All values below are estimates from a machine-learned model of what the named method would give, not calculations or measurements. Some random noise has been added.

For C on the Si sublattice at the Si(001) face beneath a layer of TaAl3 (remark: an idealized interface), the ML-predicted r2SCAN energy of segregation (dopant at the optimal interface site minus dopant in the semiconductor) is -0.28 eV.
In the ML-predicted r2SCAN description of an interstitial S atom located at the Ge(110)/NiSi2 boundary (remark: an idealized interface), the interface segregation energy (lowest-energy interface site minus semiconductor bulk site) is about -0.7 eV.
The pair stabilization energy (energy saved by combining two neutral defects into a neutral complex) that ML-predicted HSE06 assigns to Fe on the Ge sublattice directly beside one Cu atom in an interstitial position in germanium is about 1.40 eV.
If you need the binding energy (cost of moving the two defects far apart, all species neutral) for a complex of Br substituting for C and interstitial Sc at nearest-neighbour separation in SiC (P63mc), ML-predicted HSE06 gives about -0.1 eV.
Based on ML-predicted r2SCAN, the relaxed work of separation (cost per unit area of detaching the film, with the impurity on the more favourable face) for Bi(0001) on TaN(10-10) (tungsten carbide structure) with S at 9.9 atoms per nm² trapped beneath the film (remark: not checked against measurements) is estimated at 0.2 J/m2.
If you need the defect-defect binding energy for the first-neighbour pair formed by Zn occupying one Ge site and one Mn atom in an interstitial position in SiGe (remark: all defects neutral), ML-predicted HSE06 gives about 1.8 eV.
For the pairing energy (isolated neutral defects minus neutral pair, positive if bound) for the nearest-neighbour configuration of Fe at an interstitial site and the Ag_W substitutional defect in WSe2 (P63/mmc), the ML-predicted HSE06 value is 3.0 eV.
The ML-predicted r2SCAN prediction for the bulk-to-interface segregation energy of Al on a host lattice site placed at the amorphous Y0.6B0.4O1.5-on-Si(001) interface (remark: an idealized interface; a learned potential made the glass) is -0.6 eV.
We consider the first-neighbour pair formed by a single Zr interstitial and Hf at an interstitial site in 4H-SiC, for which the ML-predicted HSE06 pair binding energy (energy of the isolated neutral defects minus that of the neutral pair) is about 2.74 eV.
For the film-substrate work of separation (including relaxation, with the impurity remaining on the surface where it is more stable) for TiN(001) on FeB-type TiB(210) with an amount of Cl equivalent to 1/4 ML where the two meet (remark: not checked against measurements), the ML-predicted r2SCAN value is 0.4 J/m².
We consider the Sc_i defect trapped by a vacancy with three C on neighbouring lattice sites in silicon, for which the ML-predicted HSE06 interstitial detachment energy (cost of moving the added interstitial far from the cluster, all species neutral) is about 6.2 eV.
In the case of Nb substituting for Ge adjacent to substitutional Ni in germanium, the association energy (energy released on pairing, with all species neutral) from ML-predicted HSE06 is 1.7 eV.
For a single Bi atom replacing Si in the interfacial region of IrO2 (rutile type)/Si(111) (remark: an idealized interface), the solute segregation energy (energy with the dopant at its preferred interface site less that with it in the semiconductor) at the ML-predicted r2SCAN level of theory is -2.0 eV.
The neutral binding energy (referenced to the two isolated neutral defects, positive if pairing is favoured) obtained with ML-predicted HSE06 for an interstitial Li atom and La at a site normally held by Ti on neighbouring sites in TiO2 (P42/mnm) is 3.0 eV.
At the ML-predicted r2SCAN level, the minimum segregation energy (interface minus semiconductor interior, at the most favourable site) for Al occupying one Si site at the plane of contact between Sb and Si(110) (remark: an idealized interface) is -1.23 eV.
The value we adopt for the ML-predicted HSE06 binding energy (drop in energy from two distant neutral defects to one neutral pair) of the 1NN complex of interstitial Mn with the Re-on-Si substitution in 4H-SiC is 2.7 eV.
If ML-predicted HSE06 is used for the nearest-neighbour configuration of a single Sc interstitial and one Au atom in place of a host Ga atom in wurtzite GaN, the resulting neutral-pair binding energy is about 5.5 eV.
Checked the ML-predicted HSE06 interstitial detachment energy (cost of moving the added interstitial far from the cluster, all species neutral) for a single Li interstitial added to a vacant site bordered by two Se in substitutional positions in silicon and got 1.48 eV.
